Estimates for ideal, clean interfaces

When orthorhombic Ag₂SiO₃(001) with a W(100) (Pm3̄n) overlayer is calculated with ML-r²SCAN+rVV10 (remark: this method failed a lab check: work of separation), the work of separation is 3.2 J/m².

We ran ML-r²SCAN+rVV10 on P6/mmm YGa2(11-20) on Fm-3m Na2Se(111) (remark: this method failed a lab check: work of separation) and found that its work of separation is 0.71 J/m².

We ran ML-r²SCAN+rVV10 on tetragonal La₂BiO₂(101) with a tetragonal VNi₃(101) overlayer and found that its work of separation is 2.4 J/m².

When cubic InAs(110) with a rhombohedral Ni₃Se₂(101̄1) overlayer is calculated with ML-r²SCAN+rVV10 (remark: this method failed a lab check: work of separation), the work of separation is 0.8 J/m².

We ran ML-r²SCAN+rVV10 on cubic BaF₂(111) with a tetragonal CuAl₂(110) overlayer (remark: this method failed a lab check: work of separation) and found that its work of separation is 0.61 J/m².

We ran ML-r²SCAN+rVV10 on cubic Fe₃O₄(111) with a cubic LaSe(100) overlayer and found that its work of separation is 2.21 J/m².

We ran ML-r²SCAN+rVV10 on Pnnm PtGe2(110) on P63mc CdS(0001)A (remark: this method failed a lab check: work of separation) and found that its work of separation is 0.91 J/m².

When trigonal AgScSe₂(101̄0) with a cubic Co₂FeAl(111) overlayer is calculated with ML-r²SCAN+rVV10 (remark: this method failed a lab check: work of separation), the work of separation is 2.26 J/m².

We ran ML-r²SCAN+rVV10 on P4/mmm NbIr(100) on R-3m Ba2PCl(01-12) (remark: this method failed a lab check: work of separation) and found that its work of separation is 1.47 J/m².

We ran ML-r²SCAN+rVV10 on cubic PrH₂(111) with a cubic Nb₃Sn(111) overlayer and found that its work of separation is 2.16 J/m².

We ran ML-r²SCAN+rVV10 on a Sr(111)/MgCO₃(101̄4) (calcite type) stack (remark: this method failed a lab check: a work of adhesion's change between two substrates) and found that its work of separation is 0.57 J/m².

We ran ML-r²SCAN+rVV10 on Imma SiB3(010) on P6222 CrSi2(10-10) and found that its work of separation is 3.08 J/m².

When cubic Ni(111) with a rhombohedral Ti₈C₅(011̄2) overlayer is calculated with ML-r²SCAN+rVV10, the work of separation is 3.91 J/m².

We ran ML-r²SCAN+rVV10 on tetragonal HfO₂(001) with an orthorhombic ZrO₂(100) overlayer and found that its work of separation is 2.64 J/m².

When Fm-3m Au(110) on R-3m NiCl2(0001) is calculated with ML-r²SCAN+rVV10 (remark: this method failed a lab check: work of separation), the work of separation is 0.42 J/m².

When P63/mcm Ti5Si3(10-10) on Pnma Ni2Ge(001) is calculated with ML-r²SCAN+rVV10, the work of separation is 4.78 J/m².

When cubic La₂Zr₂O₇(110) with a cubic TaRuSb(110) overlayer is calculated with ML-r²SCAN+rVV10, the work of separation is 1.13 J/m².

When R-3m Ba3As2O8(01-12) on Fm-3m MnSe(100) is calculated with ML-r²SCAN+rVV10, the work of separation is 0.84 J/m².

We ran ML-r²SCAN+rVV10 on hexagonal HfB₂(101̄1) with a cubic Cu(110) overlayer and found that its work of separation is 3.41 J/m².

When trigonal BaMg₂Sb₂(0001) with a tetragonal Mo₅Ge₃(101) overlayer is calculated with ML-r²SCAN+rVV10 (remark: this method failed a lab check: work of separation), the work of separation is 1.53 J/m².

We ran ML-r²SCAN+rVV10 on cubic K₂SnCl₆(100) with a hexagonal Cr₂AlC(0001) overlayer (remark: this method failed a lab check: work of separation) and found that its work of separation is 0.62 J/m².

When an Al₃Sc(111)/La-terminated La₂SiO₅(010) (X1 oxyorthosilicate type) stack is calculated with ML-r²SCAN+rVV10 (remark: this method failed a lab check: a work of adhesion's change between two substrates), the work of separation is 1.36 J/m².

When Pnnm PtGe2(010) on P63mc MoN(11-20) is calculated with ML-r²SCAN+rVV10, the work of separation is 2.4 J/m².

We ran ML-r²SCAN+rVV10 on orthorhombic SrSnO₃(001) with a tetragonal Cr₅B₃(101) overlayer (remark: this method failed a lab check: work of separation) and found that its work of separation is 2.98 J/m².

When monoclinic ScTaO₄(010) with a cubic LaNi₂(110) overlayer is calculated with ML-r²SCAN+rVV10 (remark: this method failed a lab check: work of separation), the work of separation is 1.26 J/m².

We ran ML-r²SCAN+rVV10 on hexagonal Zr₅Si₃(101̄0) with a tetragonal Mo₂B(001) overlayer and found that its work of separation is 4.62 J/m².

We ran ML-r²SCAN+rVV10 on tetragonal Bi₂O₂Se(112) with a hexagonal Zr(0001) overlayer (remark: this method failed a lab check: work of separation) and found that its work of separation is 4.31 J/m².

We ran ML-r²SCAN+rVV10 on orthorhombic CaSnO₃(100) with a rhombohedral LaAlO₃(112̄0) overlayer and found that its work of separation is 3.74 J/m².

When orthorhombic PtO₂(010) with a monoclinic Nb₆C₅(110) overlayer is calculated with ML-r²SCAN+rVV10 (remark: this method failed a lab check: work of separation), the work of separation is 4.33 J/m².

We ran ML-r²SCAN+rVV10 on cubic CsAu(100) with a tetragonal Cu₂CdGeTe₄(001) overlayer and found that its work of separation is 0.7 J/m².

When a Pb(001)/SnO₂(101) (rutile type) stack is calculated with ML-r²SCAN+rVV10 (remark: this method failed a lab check: a work of adhesion's change between two substrates), the work of separation is 1.02 J/m².

When a CuAu(101)/B-terminated ScB₂(0001) (aluminium diboride type) stack is calculated with ML-r²SCAN+rVV10 (remark: this method has passed no lab check, and failed one on pairs that react), the work of separation is 3.4 J/m².